A fitted model's guesses (not simulated directly).

In0.6875Al0.3125As0.3125P0.6875/In0.0625Al0.875Ga0.0625As on ZnSe(001) by ML-HSE06+SOC (remark: this method failed a lab check) -> electron barrier from the first layer into the second 0.0 eV
ZnTe<sub>0.75</sub>Se<sub>0.25</sub>/InP interface on InP(001) by ML-HSE06+SOC (remark: this method failed a lab check) -> electron barrier from the first layer into the second -0.8 eV
AlSb/Al<sub>0.875</sub>In<sub>0.125</sub>Sb interface on InSb(001) by ML-HSE06+SOC (remark: this method failed a lab check) -> electron barrier from the first layer into the second 0.0 eV
GaAs/Al<sub>0.875</sub>Ga<sub>0.125</sub>As<sub>0.375</sub>Sb<sub>0.625</sub> interface on GaAs(001) by ML-HSE06+SOC (remark: this method failed a lab check) -> electron barrier from the first layer into the second 0.0 eV
Al0.3125Ga0.6875As/In0.375Al0.1875Ga0.4375As0.5P0.5 on GaAs(001) by ML-HSE06+SOC (remark: this method failed a lab check) -> electron barrier from the first layer into the second -0.1 eV
Al<sub>0.75</sub>In<sub>0.25</sub>P/Ge<sub>0.59375</sub>Si<sub>0.40625</sub> interface on Si<sub>0.25</sub>Ge<sub>0.75</sub>(001) by ML-HSE06+SOC (remark: this method failed a lab check) -> electron barrier from the first layer into the second 0.0 eV
In<sub>0.625</sub>Ga<sub>0.375</sub>As<sub>0.875</sub>Sb<sub>0.125</sub>/Al<sub>0.625</sub>Ga<sub>0.375</sub>As<sub>0.25</sub>Sb<sub>0.75</sub> interface on In<sub>0.375</sub>Al<sub>0.625</sub>As(001) by ML-HSE06+SOC (remark: this method failed a lab check) -> electron barrier from the first layer into the second 0.9 eV
AlAs/GaP interface on InP(001) by ML-HSE06+SOC (remark: this method failed a lab check) -> electron barrier from the first layer into the second -0.2 eV
Sn<sub>0.0625</sub>Si<sub>0.9375</sub>/Ge<sub>0.8125</sub>Si<sub>0.1875</sub> interface on Si<sub>0.6875</sub>Ge<sub>0.3125</sub>(001) by ML-HSE06+SOC (remark: this method failed a lab check) -> electron barrier from the first layer into the second 0.4 eV
Al<sub>0.25</sub>Ga<sub>0.75</sub>As<sub>0.75</sub>P<sub>0.25</sub>/Al<sub>0.8125</sub>In<sub>0.1875</sub>P interface on GaAs(001) by ML-HSE06+SOC (remark: this method failed a lab check) -> electron barrier from the first layer into the second -0.4 eV
In0.125Ga0.875As0.25Sb0.75/In0.0625Ga0.9375Sb on GaSb(001) by ML-HSE06+SOC (remark: this method failed a lab check) -> electron barrier from the first layer into the second 0.3 eV
GaAs0.5P0.5/In0.0625Al0.4375Ga0.5P0.75Sb0.25 on Si(110) by ML-HSE06+SOC (remark: this method failed a lab check) -> electron barrier from the first layer into the second -0.4 eV